Output of a DFT surrogate for materials that may not exist:

ML-HSE06 on a learned potential's paths run on VAs2O6 [P-31m], arsenic vacancy (Vac_As) diffusion, ion charge: 2, path: the easiest finished: migration energy = 2.21 eV
ML-HSE06 on a learned potential's paths run on Ra4GeTi3O12 [I4mm], interstitial radium (Ra_i) diffusion, ion charge: 2, path: the easiest finished: migration energy = 0.21 eV
ML-HSE06 on a learned potential's paths run on SnAs2Se4 [R-3m], tin vacancy (V_Sn) diffusion, ion charge: 2, path: the easiest finished: migration energy = 1.19 eV
ML-r²SCAN+rVV10 on a learned potential's paths run on KCuPu2S4 [Cmcm], interstitial copper (Cu_i) diffusion, ion charge: 1, path: the easiest finished: migration energy = 0.34 eV
ML-r²SCAN on a learned potential's paths run on Ru3Pt [Pm-3m], ruthenium vacancy (V_Ru) diffusion, path: the easiest finished: migration energy = 1.94 eV
ML-r²SCAN on a learned potential's paths run on NaInSe2 [R-3m], sodium vacancy (V_Na) diffusion, path: the easiest finished: migration energy = 0.62 eV
ML-HSE06 on a learned potential's paths run on ScAs3O6 [R-3m], oxygen vacancy (V_O) diffusion, ion charge: -2, path: the easiest finished: migration energy = 0.66 eV
ML-r²SCAN on a learned potential's paths run on Sr3SnGe2S6 [P-1], Ge migration by the interstitial mechanism, charge: 1, path: the easiest finished: migration energy = 0.51 eV
ML-HSE06 on a learned potential's paths run on Si13As9 [P2/m], arsenic vacancy (V_As) diffusion, ion charge: 3, path: the easiest finished: migration energy = 1.17 eV
ML-r²SCAN+rVV10 on a learned potential's paths run on K12SrTeSe2S4 [Pc], interstitial potassium (K_i) diffusion, ion charge: 2, path: the easiest finished: migration energy = 0.41 eV
ML-r²SCAN+rVV10 on a learned potential's paths run on Ra3GeO [Pnma], Ra migration by the vacancy mechanism, charge: 2, path: the easiest finished: migration energy = 0.46 eV
ML-r²SCAN on a learned potential's paths run on Mn5Pd3 [Cmmm], interstitial manganese (Mn_i) diffusion, path: the easiest finished: migration energy = 0.58 eV